Machine-learning estimates, not calculations

| compound | symmetry | system | method | remark | result |
|---|---|---|---|---|---|
| rutile GeO2 | P42/mnm | Ga on O's site next to Y on Ge's site | surrogate HSE06 | - | binding energy (positive if they attract) (Fermi level at mid-gap) 1.88 eV |
| monoclinic HfO2 | P21/c | Si on Hf's site next to interstitial Na | ML-estimated HSE06 | - | binding energy (positive if they attract) (between neutral defects) 1.87 eV |
| cuprite Cu2O | - | Ag-Fe pair (Ag_Cu–Fe_i) | estimated HSE06 | shallow levels aren't counted | transition level above valence band (+1/0) 1.61 eV |
| ordered Hf0.5Zr0.5O2 | Pc, no. 7 | Te-W pair (TeO–WZr), ordered alloy phase | ML-estimated HSE06 | shallow levels aren't counted | transition level above valence band (-2/-3) 5.01 eV |
| diamond cubic Si | - | S-Cu pair (S_Si–Cu_i) | ML-HSE06 | - | binding energy (positive if they attract) (Fermi level at mid-gap) 0.6 eV |
| wurtzite GaN | P63mc, no. 186 | B-Ba pair (BGa–BaGa) | ML-estimated HSE06 | - | binding energy (positive if they attract) (B_Ga(0) + Ba_Ga(-1) → B_Ga–Ba_Ga(-1)) 0.82 eV |
| rhombohedral LaAlO3 | R-3c | Ag on La's site next to P on La's site | ML-estimated HSE06 | shallow levels aren't counted | transition level above valence band (0/-2) 3.43 eV |
| ceria (CeO2) | Fm-3m, no. 225 | Cd-Zr pair (CdCe–ZrCe) | surrogate HSE06 | - | binding energy (positive if they attract) (Cd_Ce(0) + Zr_Ce(0) → Cd_Ce–Zr_Ce(0)) 0.57 eV |
| beta-Ga2O3 | C2/m | Cd on Ga's site next to Na on Ga's site | ML-predicted HSE06 | shallow levels aren't counted | transition level below conduction band (0/-1) 2.98 eV |
| wurtzite AlN | P63mc, no. 186 | Si-Si pair (SiAl–SiN) | estimated HSE06 | - | binding energy (positive if they attract) (between neutral defects) 4.5 eV |
| C | Fd-3m, no. 227 | Zn-Ni pair (Zn_C–Ni_i) | ML-predicted HSE06 | - | binding energy (positive if they attract) (Zn_C(-2) + Ni_i(0) → Zn_C–Ni_i(-2)) 1.22 eV |
| hexagonal La2O3 | - | Mg-Si pair (MgLa–SiLa) | ML-predicted HSE06 | - | binding energy (positive if they attract) (Mg_La(-1) + Si_La(+1) → Mg_La–Si_La(0)) 0.38 eV |
| anatase TiO2 | I41/amd, no. 141 | Mn interstitial migration, charge state +2 | ML-HSE06 | - | migration barrier 0.91 eV |
| rocksalt TiC | Fm-3m, no. 225 | Ti-vacancy-assisted migration of Ti-site Nb | estimated r2SCAN | - | migration barrier 5.44 eV |
| GaSb | F-43m | Zr migration by the interstitial mechanism, zinc-blende, charge +1 | estimated HSE06 | - | migration barrier 1.68 eV |
| 2H-MoS2 | - | Mg-N pair (MgMo–NS) | ML-predicted HSE06 | shallow levels aren't counted | transition level above valence band (-1/-2) 0.85 eV |
| rutile SnO2 | P42/mnm, no. 136 | vanadium interstitial migration, charge state +5 | estimated r2SCAN | - | migration barrier 0.61 eV |
| α-SnO | P4/nmm | F on O's site next to Mn on Sn's site | ML-estimated HSE06 | - | binding energy (positive if they attract) (Fermi level at the conduction band's bottom) 0.38 eV |
| 4H-SiC | - | Ga-P pair (GaC–PSi) | ML-HSE06 | - | binding energy (positive if they attract) (Ga_C(+1) + P_Si(+1) → Ga_C–P_Si(+2)) 0.34 eV |
| monoclinic ZrO2 | P21/c, no. 14 | vacancy-vacancy pair (VZr–VZr) | surrogate HSE06 | - | binding energy (positive if they attract) (v_Zr(-4) + v_Zr(-2) → v_Zr–v_Zr(-6)) -0.1 eV |
| bixbyite Sc2O3 | Ia-3, no. 206 | Sc-vacancy-assisted migration of Sc-site W, charge state 0 | surrogate r2SCAN | - | migration barrier 3.17 eV |
| α-quartz SiO2 | P3221, no. 154 | Te-K pair (Te_O–K_i) | ML-estimated HSE06 | - | binding energy (positive if they attract) (Te_O(0) + K_i(+1) → Te_O–K_i(+1)) 0.36 eV |
| wurtzite ZnO | P63mc, no. 186 | La-vacancy pair (LaZn–VO) | estimated HSE06 | - | binding energy (positive if they attract) (Fermi level at the conduction band's bottom) 0.29 eV |
| ZB InP | - | Ge-vacancy pair (GeIn–VIn) | ML-predicted HSE06 | shallow levels aren't counted | transition level above valence band (-1/-2) 0.75 eV |
| c-In2O3 | - | As-Hf pair (AsO–HfIn) | estimated HSE06 | - | binding energy (positive if they attract) (As_O(+5) + Hf_In(+1) → As_O–Hf_In(+6)) -1.52 eV |
| alpha-Al2O3 | R-3c | P on O's site next to interstitial Ni | ML-HSE06 | - | binding energy (positive if they attract) (P_O(+2) + Ni_i(+2) → P_O–Ni_i(+4)) -0.49 eV |
| diamond-cubic Ge | Fd-3m | Bi on Ge's site next to interstitial Li | ML-HSE06 | - | binding energy (positive if they attract) (between neutral defects) 0.06 eV |
| zincblende Si0.5Ge0.5 | - | Sc-Fe pair (Sc_Ge–Fe_i), ordered alloy phase | ML-estimated HSE06 | - | binding energy (positive if they attract) (Sc_Ge(-1) + Fe_i(+1) + h⁺ → Sc_Ge–Fe_i(+1)) 0.75 eV |
| tetragonal SrTiO3 | - | P-Zn pair (PTi–ZnSr) | surrogate HSE06 | - | binding energy (positive if they attract) (Fermi level at mid-gap) 0.21 eV |
| 2H-WSe2 | P63/mmc, no. 194 | P-N pair (P_Se–N_i) | ML-HSE06 | shallow levels aren't counted | transition level below conduction band (+1/0) 0.83 eV |
| zinc-blende GaP | F-43m | Ag on Ga's site next to a vacancy of Ga | ML-HSE06 | shallow levels aren't counted | transition level above valence band (0/-1) 0.56 eV |
| zincblende GaAs | F-43m, no. 216 | Hf interstitial migration, charge state +2 | ML-predicted r2SCAN | - | migration barrier 1.62 eV |